{"compound": "NiZr3O6", "space_group": "R-3", "system": "neutral vacancy on the Zr sublattice, zirconium chemical potential at its upper limit", "method": "ML-r2SCAN", "energy of formation [eV]": 2.6}
{"compound": "(001)-oriented BaSr5O6 surface", "space_group": "C2/m", "system": "from the bulk band edges", "method": "ML-HSE06", "E_vac − E_VBM [eV]": 4.1}
{"compound": "cobalt disilicide (111) contact to single-layer α-In2Se3 (tetrahedral indium down)", "method": "ML-r2SCAN+rVV10 with HSE06 band edges", "remark": "this method failed a lab check", "barrier height Φ_Bn [eV]": 0.8}
{"compound": "non-crystalline S-Se-Si (38 at.% Se and 16 at.% Si, balance S)", "method": "ML-r2SCAN+rVV10", "remark": "a learned potential made the glass", "ρ [g/cc]": 2.8}
{"compound": "face-centered cubic platinum", "system": "dilute Ta solute", "method": "ML-r2SCAN", "solution energy referenced to the solute's elemental chemical potential [eV]": -3.8}
{"compound": "C28H28N2O4", "space_group": "P-1", "method": "ML-HSE06", "estimated energy gap [eV]": 3.3}
{"compound": "ordered In0.5Al0.5Sb", "space_group": "I-42d", "system": "Sb on the Al site", "method": "ML-HSE06", "remark": "further charges may be stable", "acceptor ionization energy (0/-1) [eV]": 1.4}
{"compound": "Sr6Al6Sn3Pd14", "space_group": "P-3m1", "system": "Sn and Al on each other's sites, charge: 0", "method": "ML-r2SCAN", "energy cost of swapping two nearby atoms [eV]": 0.3}
{"compound": "NbIr on gallium nitride (000-1)", "method": "ML-r2SCAN", "interface energy per unit area [J m⁻²]": 1.1}
{"compound": "YZn2Ga3AgRh2", "space_group": "P4/mmm", "method": "ML-r2SCAN", "plasma frequency ω_p [eV]": 5.2}
{"compound": "BiCd2SbI4", "space_group": "P2/m", "method": "ML-r2SCAN+rVV10", "m_h [m0]": 0.4}
{"compound": "V4MnGe3", "space_group": "I4/mcm", "method": "ML-r2SCAN", "plasma frequency ω_p [eV]": 1.7}
{"compound": "YBr3", "space_group": "P-1", "method": "ML-r2SCAN+rVV10", "effective mass of electrons [m0]": 1.6}
{"compound": "Ti(0001) on Sr-ended SrHfO3(010) (orthorhombic perovskite structure)", "method": "ML-r2SCAN+rVV10 with HSE06 band edges", "barrier height Φ_Bn [eV]": 1.1}
{"compound": "CaMgCo4Re4O16", "space_group": "Imm2", "method": "ML-r2SCAN+U", "formation energy [eV/atom]": -1.8}
{"compound": "Sr0.5Pb0.5HfO3/lead zirconate interface, strained to BiGaO3 (001)", "method": "an ML model of a dielectric-dependent hybrid with spin–orbit coupling", "remark": "this method failed a lab check", "VBO (Sr0.5Pb0.5HfO3 relative to PbZrO3) [eV]": 0.0}
{"compound": "neodymium gallium garnet (Nd3Ga5O12)", "method": "ML-r2SCAN", "isotope-pure κ_ph at T = 300 K, averaged over directions (BTE, r2SCAN) [W m⁻¹ K⁻¹]": 8}
{"compound": "NaIn8", "space_group": "I4/mmm", "system": "(001) surface", "method": "an ML model of the study of adsorption in HSE06+D4 (starting from r2SCAN's structures)", "energy change on carbon adsorption using the HSE06 hybrid functional with Grimme's D4 dispersion [eV]": 4.5}
{"compound": "La18MgScGe3Pt11", "space_group": "I-42m", "method": "ML-r2SCAN", "plasma frequency ω_p [eV]": 1.6}
{"compound": "Ca4V2O9", "space_group": "P2_1/c", "system": "vacancy on the O sublattice", "method": "ML-r2SCAN with HSE06 band edges", "remark": "further charges may be stable", "charge-state transition level (+1/0) referenced to the VBM [eV]": 4.0}
{"compound": "non-crystalline germanium aluminum silicon boron oxide (Ge0.32Al0.31Si0.31B0.06O1.815)", "method": "ML-r2SCAN+rVV10", "remark": "a learned potential made the glass", "ρ [g/cc]": 3.0}
{"compound": "(010)-oriented KCuSe3 surface", "space_group": "P2_1/c", "method": "ML-r2SCAN", "E_surf [J m⁻²]": 0.2}
{"compound": "Ca6Nb3GaN10", "space_group": "P-31m", "method": "ML-r2SCAN", "estimated energy gap [eV]": 1.0}
{"compound": "α-Ti2Se(110) deposited on cubic lithium chloride (100)", "method": "ML-r2SCAN+rVV10 with HSE06 band edges", "remark": "this method failed a lab check", "barrier height Φ_Bn [eV]": 2.6}